Predictions of a model fitted to DFT for known or invented materials (not calculations):

Crystal & Functional & Remark & Schottky barrier height for electrons [eV] \\
\hline
P63/mmc Co(0001) on Fm-3m PbF2(111) & ML-r2SCAN+rVV10 with HSE06 band edges & this method failed a lab check & 2.1 \\
chalcopyrite CuAlTe$_{2}$ (110) contacted by orthorhombic YGe (001) & ML-r2SCAN+rVV10 with HSE06 band edges & this method failed a lab check & 1.2 \\
cubic GaSb (110) contacted by cubic Fe (110) & ML-r2SCAN+rVV10 with HSE06 band edges & this method failed a lab check & 0.3 \\
orthorhombic BaBr$_{2}$ (100) contacted by tetragonal CoPt (001), fit 2 & ML-r2SCAN+rVV10 with HSE06 band edges & this method failed a lab check & 2.1 \\
tetragonal CuGaS$_{2}$ (110) contacted by trigonal Sc$_{2}$C (01$\bar{1}$1) & ML-r2SCAN+rVV10 with HSE06 band edges & this method failed a lab check & 0.6 \\
cubic BeSe (110) contacted by rhombohedral Sb (0001) & ML-r2SCAN+rVV10 with HSE06 band edges & this method failed a lab check & 1.3 \\
monoclinic Pb$_{2}$O$_{3}$ (10$\bar{1}$) contacted by hexagonal Ti (10$\bar{1}$0) & ML-r2SCAN+rVV10 with HSE06 band edges & this method failed a lab check & 0.1 \\
tetragonal MgF$_{2}$ (110) contacted by hexagonal WN (10$\bar{1}$0) & ML-r2SCAN+rVV10 with HSE06 band edges & this method failed a lab check & 3.3 \\